Estimates from a network trained on simulations

| formula | symmetry | functional | compression modulus [GPa] |
|---|---|---|---|
| Co₈NiPd | P4/m | ML-r2SCAN | 208 |